Calculated results with some random noise added

approximate DFT-HSE06 gives La replacing Al complexed with Zn replacing Al (La_{Al}–Zn_{Al}) in sapphire (aluminum oxide) (remark: La_Al–Zn_Al(+3) may not be converged; the host may rearrange around La_Al–Zn_Al(+2); the host may rearrange around La_Al–Zn_Al(+3)) an ε(3+/2+) − E_v of 0 eV.
approximate DFT-HSE06 predicts that F replacing O (F_{O}) in C-type scandia has an ε(+/0) − E_v of 4.82 eV.
approximate DFT-HSE06 predicts that Ca replacing Zr complexed with Y replacing Zr (Ca_{Zr}–Y_{Zr}) in baddeleyite (zirconium dioxide) (remark: the host may rearrange around Ca_Zr–Y_Zr(0); the host may rearrange around Ca_Zr–Y_Zr(-1)) has an ε(0/-) − E_v of 1.09 eV.
approximate DFT-HSE06 predicts that Sn replacing Ge complexed with a Si vacancy (Sn_{Ge}–V_{Si}) in zinc-blende SiGe (F-43m) (an ordered alloy) has an ε(+/0) − E_v of -0.11 eV.
approximate DFT-HSE06 gives Al on Hf's site next to interstitial H in HfO2 (Pca21) an ε(+/0) − E_v of -0.15 eV.
approximate DFT-HSE06 gives Fe replacing Ga complexed with Li replacing Ga (Fe_{Ga}–Li_{Ga}) in wurtzite gallium nitride an ε(-/2-) − E_v of 1.58 eV.
approximate DFT-HSE06 gives substitutional Te complexed with the F interstitial (Te_{Si}–F_{i}) in silicon-I an ε(+/0) − E_v of 1.12 eV.
approximate DFT-HSE06 gives As replacing Si complexed with a Si-on-C antisite (As_{Si}–Si_{C}) in 4H-silicon carbide (remark: As_Si–Si_C(+1) can rearrange into a lower defect; As_Si–Si_C can rearrange into a lower defect) an ε(+/-) − E_v of 3.48 eV.
approximate DFT-HSE06 predicts that As replacing Ge complexed with Ga replacing Ge (As_{Ge}–Ga_{Ge}) in rutile germania (remark: at or just beyond a band edge in HSE06) has an ε(0/2-) − E_v of 3.95 eV.
approximate DFT-HSE06 gives As on Ga's site next to B on Ga's site in zinc-blende GaAs (F-43m) an ε(+/0) − E_v of 0.75 eV.